Calculated results with some random noise added

When a complex of calcium incorporated on the hafnium sublattice and sulfur incorporated on the oxygen sublattice in baddeleyite-type HfO2 is calculated with approximate HSE06 (remark: Ca_Hf–S_O(+4) may not be converged; the host may rearrange around Ca_Hf(0)), the E_bind (Ca_Hf^× + S_O^•••• -> (Ca_Hf–S_O)^••••, positive if bound) is 3.3 eV.
When C on N's site next to In on Ga's site in wurtzite GaN (P63mc) is calculated with approximate HSE06 (remark: C_N–In_Ga(+5) may not be converged; the host may rearrange around C_N(+3)), the E_bind (EF at the VBM, positive if bound) is 1.66 eV.
When Nb on Zr's site next to Sr on Zr's site in monoclinic ZrO2 (P21/c) is calculated with approximate HSE06 (remark: the host may rearrange around Nb_Zr–Sr_Zr(+1); the host may rearrange around Sr_Zr(0)), the E_bind (Nb_Zr^• + Sr_Zr^× -> (Nb_Zr–Sr_Zr)^•, positive if bound) is 0.45 eV.
We ran approximate HSE06 on Be on Al's site next to Mg on Al's site in wurtzite AlN (P63mc) and found that its E_bind (Be_Al^× + Mg_Al′ -> (Be_Al–Mg_Al)′, positive if bound) is 0.82 eV.
We ran approximate HSE06 on a complex of beryllium incorporated on the gallium sublattice and a gallium vacancy in monoclinic Ga2O3 (remark: Be_Ga–v_Ga can rearrange into a lower defect; v_Ga can rearrange into a lower defect) and found that its E_bind (Be_Ga′ + V_Ga′ -> (Be_Ga–V_Ga)′′, positive if bound) is 0.41 eV.
When a complex of boron incorporated on the carbon sublattice and a carbon vacancy in 4H-SiC (P63mc, #186) is calculated with approximate HSE06, the E_bind (EF at the VBM, positive if bound) is 0.6 eV.
When a complex of carbon incorporated on the aluminum sublattice and an oxygen vacancy in alpha-Al2O3 (R-3c, #167) is calculated with approximate HSE06 (remark: C_Al–v_O(-2) can rearrange into a lower defect; C_Al–v_O can rearrange into a lower defect; the host may rearrange around C_Al(-2)), the E_bind (C_Al′′ + V_O^× -> (C_Al–V_O)′′, positive if bound) is 2.4 eV.